beta-LiAsSe2, Se-on-As antisite defect (Se(As)); ML-r²SCAN with HSE06 band edges (remark: further charges may be stable); E(+/0) - E_VBM: 0.57 eV
orthorhombic In2Ba4O7 (#63), native In interstitial (In(i)); ML-r²SCAN with HSE06 band edges (remark: further charges may be stable); E(+/0) - E_VBM: 2.83 eV
hexagonal Ga2TeSe2 (#186), Se-on-Ga antisite defect (Se(Ga)); ML-HSE06 hybrid DFT (remark: further charges may be stable); E(+/0) - E_VBM: 0.46 eV
LiInP2O7 (P21), interstitial O; ML-DD-RSH-CAM (remark: further charges may be stable); E(+/0) - E_VBM: 3.39 eV
tetragonal CdBaTe2 (#122), Cd-on-Ba antisite defect (Cd(Ba)); ML-HSE06 hybrid DFT (remark: further charges may be stable); E(+/0) - E_VBM: 0.07 eV
Ce5Zr3O16 (C222), O vacancy; ML-DD-RSH-CAM (remark: further charges may be stable); E(+/0) - E_VBM: 4.01 eV
monoclinic ordered Mg0.5Zn0.5O (#8), Co substitutional on Mg (Co(Mg)); ML-HSE06 hybrid DFT (remark: further charges may be stable); E(+/0) - E_VBM: 1.39 eV
monoclinic PdGeS3 (#12), As substitutional on S (As(S)); ML-r²SCAN+rVV10 with HSE06 band edges (remark: further charges may be stable); E(+/0) - E_VBM: 0.66 eV
Tb3ONS2 (C2/m), O vacancy; ML-DD-RSH-CAM (remark: further charges may be stable; 4f levels left out); E(+/0) - E_VBM: 3.04 eV
tetragonal HfBa2O4 (#139), Rh substitutional on Hf (Rh(Hf)); ML-r²SCAN with HSE06 band edges (remark: further charges may be stable); E(+/0) - E_VBM: 1.30 eV
monoclinic In2BaO4 (#14), interstitial H atom (H(i)); ML-DD-RSH-CAM (remark: further charges may be stable); E(+/0) - E_VBM: 3.80 eV
trigonal Zn2MgN2 (#164), Al substitutional on Zn (Al(Zn)); ML-r²SCAN with HSE06 band edges (remark: further charges may be stable); E(+/0) - E_VBM: 1.46 eV